Output of a DFT surrogate for materials that may not exist:

We ran ML-r2SCAN on ScNb₄S₈ in P6₃/mmc and found that its resistivity–mean free path product (ρλ) is 46 ×10⁻¹⁶ Ω m². We ran ML-r2SCAN on Sm₄Ni₃Ge₁₀PdRu₇ in Im3̄m and found that its resistivity–mean free path product (ρλ) is 28 ×10⁻¹⁶ Ω m². When Ca₅Zn₄Ga in P4/mmm is calculated with ML-r2SCAN, the resistivity–mean free path product (ρλ) is 12 ×10⁻¹⁶ Ω m². We ran ML-r2SCAN on Zn₂LiRh in P4/mmm and found that its resistivity–mean free path product (ρλ) is 12 ×10⁻¹⁶ Ω m². We ran ML-r2SCAN on CaPd₅La₄ in P4/mmm and found that its resistivity–mean free path product (ρλ) is 15 ×10⁻¹⁶ Ω m². When Ir₆Ca₂Ga in C2/m is calculated with ML-r2SCAN, the resistivity–mean free path product (ρλ) is 20 ×10⁻¹⁶ Ω m². When Pr₄Te₅Ir₂Ru in R3̄c is calculated with ML-r2SCAN, the resistivity–mean free path product (ρλ) is 63 ×10⁻¹⁶ Ω m². We ran ML-r2SCAN on Ru₂Pt in I4/mmm and found that its resistivity–mean free path product (ρλ) is 5.5 ×10⁻¹⁶ Ω m². When CaAu2In3 in P6/mmm is calculated with ML-r2SCAN, the resistivity–mean free path product (ρλ) is 14 ×10⁻¹⁶ Ω m². We ran ML-r2SCAN on SrRhCu₂ in R3̄m and found that its resistivity–mean free path product (ρλ) is 16 ×10⁻¹⁶ Ω m². When HfZrAuN in Cmcm is calculated with ML-r2SCAN, the resistivity–mean free path product (ρλ) is 24 ×10⁻¹⁶ Ω m². When La₂Ni₆Al₃ in P6̄2m is calculated with ML-r2SCAN, the resistivity–mean free path product (ρλ) is 18 ×10⁻¹⁶ Ω m². We ran ML-r2SCAN on W₂Tl₂Mo in C2/m and found that its resistivity–mean free path product (ρλ) is 19 ×10⁻¹⁶ Ω m². When La4Rh3Zn in P4/mmm is calculated with ML-r2SCAN, the resistivity–mean free path product (ρλ) is 17 ×10⁻¹⁶ Ω m². When YRuGa₂Al₂ in P3̄m1 is calculated with ML-r2SCAN, the resistivity–mean free path product (ρλ) is 18 ×10⁻¹⁶ Ω m². When TiNi₆Cu in P4/mmm is calculated with ML-r2SCAN, the resistivity–mean free path product (ρλ) is 11 ×10⁻¹⁶ Ω m². When Ca₄CuPtN₂ in C2 is calculated with ML-r2SCAN, the resistivity–mean free path product (ρλ) is 65 ×10⁻¹⁶ Ω m². When Sr2MgTa3Ga2Mo5 in C2/m is calculated with ML-r2SCAN, the resistivity–mean free path product (ρλ) is 23 ×10⁻¹⁶ Ω m². When Mg₃Cu₄As₂RuF₃ in I4̄ is calculated with ML-r2SCAN+rVV10, the resistivity–mean free path product (ρλ) is 30 ×10⁻¹⁶ Ω m². We ran ML-r2SCAN on C₄Hf₃Fe₆ in R3̄m and found that its resistivity–mean free path product (ρλ) is 32 ×10⁻¹⁶ Ω m². We ran ML-r2SCAN on Y6GeP2S3 in C2/m and found that its resistivity–mean free path product (ρλ) is 22 ×10⁻¹⁶ Ω m². When Sc₅Co₂Zn₄ in Pbam is calculated with ML-r2SCAN, the resistivity–mean free path product (ρλ) is 23 ×10⁻¹⁶ Ω m². We ran ML-r2SCAN on PdPtZn in Cmmm and found that its resistivity–mean free path product (ρλ) is 9 ×10⁻¹⁶ Ω m². When MgGa₅Sn in P4/mmm is calculated with ML-r2SCAN, the resistivity–mean free path product (ρλ) is 9 ×10⁻¹⁶ Ω m².